Crystal  Space group  Method  Effective mass (holes) [m_0]
Ag₂CoInO₄  #164  ML-r²SCAN+U  2.8
KNb₂V₂AgO₁₀  #2  ML-DFT (r2SCAN)  8
Hg₃Y₄O₉  #155  ML-DFT (r2SCAN)  4
potassium hexachloroniobate(V) (KNbCl₆)  #14  ML-r²SCAN+rVV10  6
RbGdI₃  #1  ML-r²SCAN+U+rVV10  4
Sb₃AsP₃  #24  ML-HSE06 + spin-orbit coupling  0.3
C16H17BrFNO2  P-1  ML-r²SCAN+rVV10  11
RbLi₂Ag₅Sn₂Cl₁₆  #23  ML-r²SCAN+rVV10  2.1
MnFeCl₄  #12  ML-r²SCAN+U  6
Ti₄V₂O₉  #9  ML-r²SCAN+U  10
magnesium selenide (MgSe)  #186  ML-DFT (r2SCAN)  1.5
gallium(III) sulfide (Ga₂S₃)  #141  ML-DFT (r2SCAN)  1.2
Tl₄Se₄Te₃  #38  ML-DFT (r2SCAN)  0.4
K2ScInI6  R3  ML-r²SCAN+rVV10  1.3
Cs₂AgCeCl₆  #225  ML-r²SCAN+U+rVV10  17
tin(II) metaphosphate (SnP₂O₆)  #9  ML-DFT (r2SCAN)  3.2